amorphous SiO2–HfO2 dielectric stack incorporating a layer of Po–Nb–O with cation fractions of 50% Po and 50% Nb / ML-r²SCAN (remark: a learned potential made the glass; this method failed a lab check; the HfO2 is largely crystalline) / threshold shift -0.790 V
P-3m1 Ag2BaS2(0001) on Fm-3m HfO2(110) / ML-r²SCAN+rVV10 with HSE06 band edges / valence offset (film less substrate) 1.26 eV
trigonal Ta3RhGe2C(11-20) [P3m1] / an ML model of the study of adsorption in HSE06 (starting from r²SCAN's structures) / adsorption energy of H by HSE06 -1.01 eV
trigonal Sc2In2GaB3Se12(0001) [P-3] / ML-r²SCAN / surface energy 0.04 J/m²
a-Hf0.76Nb0.24O1.364N0.504 / ML-r²SCAN+rVV10 (remark: a learned potential made the glass) / Young's modulus 153 GPa
rhombohedral BiSb3Te3Se3 [R3m], V_{Te} defect / ML-r²SCAN+rVV10 with HSE06 band edges (remark: further charges may be stable) / transition level above valence band (+1/0) 0.35 eV
orthorhombic NiPd3Zn2 [Cmmm] / ML-r²SCAN / energy of formation -0.38 eV per atom
NbAl3 on N-terminated diamond(001) / ML-r²SCAN / interface energy 2.34 J/m²
largely disordered Cd in contact with a-HfSiO4, interfacial oxygen 7 nm⁻² / ML-r²SCAN (remark: a learned potential made the glass; this method failed a lab check) / effective work function 5.07 eV
amorphous 92Al2O3·8Na2O / ML-r²SCAN (remark: a learned potential made the glass) / static dielectric constant 8.3
monoclinic Cs4WS5(011) [P2_1], from the bulk band edges / ML-HSE / ionization potential 4.01 eV
UPdGa5 [P4/mmm] / ML-r²SCAN / estimated band gap 0.00 eV
orthorhombic LiSr2AsN3F [Amm2] / ML-r²SCAN / estimated band gap 2.54 eV
monoclinic MnCr2Se4(20-1) [C2/m], from the bulk band edges / ML-HSE / ionization potential 5.61 eV
monoclinic La4ZrAs2PdO13 [Pm] / ML-r²SCAN / static permittivity 16.4
monoclinic Ca3AlInS4(010) [P2] / ML-r²SCAN+rVV10 / ionization potential 3.95 eV
a-Ge34Te22Se25S19 / ML-r²SCAN+rVV10 (remark: a learned potential made the glass) / density 4.30 g/cm³
triclinic Nb4Tl3CoB2O17 [P1] / ML-r²SCAN / electronic permittivity by r2SCAN 5.59
monoclinic Rb2Na3LiO3 [P2/m] / ML-r²SCAN / mean lattice thermal conductivity with one isotope of each element at 300 K by the Boltzmann equation in r2SCAN 1.71 W/(m K)
interface of Ga0.875In0.125As with ZnTe0.4375Se0.5625 on GaAs(001) / ML-HSE06 + SOC (remark: this method failed a lab check) / electron barrier from the first layer into the second 0.56 eV
orthorhombic Pd5Rh2In4(130) [Pbam] / ML-r²SCAN / work function 4.57 eV
a-Si0.47Mg0.42Ti0.11O0.857N0.482 / ML-r²SCAN (remark: a learned potential made the glass) / formation energy -2.25 eV/atom
a-Si52Se48 / ML-r²SCAN+rVV10 (remark: a learned potential made the glass) / formation energy -0.22 eV/atom
film of monoclinic Co2Al9(001) on orthorhombic Sc2S3(001) / ML-r²SCAN+rVV10 (remark: this method failed a lab check) / work of separation 1.23 J/m²
amorphous Ge43S32Te25 / ML-r²SCAN+D3 (remark: a learned potential made the glass) / estimated gap without tail states 1.33 eV
a-Si0.9Ra0.1S1.9/GaN interface / ML-r²SCAN with hybrid band edges (remark: a learned potential made the glass; this method failed a lab check) / electron barrier 2.30 eV
rhombohedral In3BiS3 [R3c] / ML-HSE06 with spin-orbit coupling / estimated band gap 0.75 eV
a-B0.7Si0.3O0.774N0.584 / ML-r²SCAN+rVV10 (remark: a learned potential made the glass) / formation energy -1.85 eV/atom
bilayer Na2Hf(OH)6 / ML-r²SCAN+rVV10 (remark: this method failed a lab check) / work of separation 0.456 J/m²
monoclinic CsRbCdBr4 [P2_1/m] / ML-HSE / electronic permittivity 2.84
amorphous 85.2Na2O·14.8GeO2 / ML-r²SCAN (remark: a learned potential made the glass) / static dielectric constant 8.8
triclinic Ga8Zr7RuS28 [P1] / ML-HSE / energy of formation -1.20 eV per atom